Rough figures, taken from calculations and perturbed at random.

Approximate DFT-HSE06 puts the metastable (+/2+) level relative to the valence band maximum for the complex formed by a gallium atom occupying an aluminum lattice site and an oxygen vacancy defect in α-aluminum(III) oxide (R-3c) at 3.0 eV.
For the second variant of the Mo Σ17(530) GB with one vacancy at the open site and one at the tight site, the approximate DFT-r2SCAN per-defect segregation energy is about -3.15 eV.
Approximate DFT-r2SCAN predicts the E_rel (lowest found at r = 4.39 Å, q = 0, zero at the nearest pair) for the complex formed by a nitrogen atom occupying an oxygen lattice site and a silicon atom occupying an aluminum lattice site in theta-aluminum(III) oxide (C2/m) to be 1.03 eV.
With exchange and correlation described by approximate DFT-r2SCAN, the interface segregation energy with respect to a bulk-like site in Si0.5Ge0.5 for the Si0.5Ge0.5/Si(001) heterostructure with an interfacial Ge or Si atom replaced by Ga (0.84×10¹⁴ per cm²) (remark: the alloy is an ordered stand-in) is about 0.0 eV.
The entry for interstitial sulfur diffusion in zirconium(IV) oxide (P21/c, monoclinic, -2 charge state) (remark: r2SCAN's barrier changed by +0.90 eV from the smaller supercell to the larger, so it may not be converged in the cell's size; The r2SCAN search in 240 sites also met a path whose top is at only about 1.1 eV) records the approximate DFT-r2SCAN upper limit on E_mig for 3D diffusion as about 3.3 eV.
Based on approximate PBE0, the (6-/3-) level relative to the valence band maximum for the complex formed by a scandium atom occupying a hafnium lattice site and a titanium atom occupying a hafnium lattice site in polar orthorhombic hafnium(IV) oxide (Pca21) (remark: some electrons of Sc_Hf–Ti_Hf(-6) may be the host's own; Sc_Hf–Ti_Hf(-6) may not be converged) is estimated at about 6.9 eV.
Here the interface segregation energy with respect to a bulk-like site in Si0.5Ge0.5 for the Si0.5Ge0.5/Si(001) heterostructure with an interfacial Ge or Si atom replaced by Pb (1.69×10¹⁴ per cm²) (remark: the alloy is an ordered stand-in) is given by approximate DFT-HSE06 as about -0.01 eV.
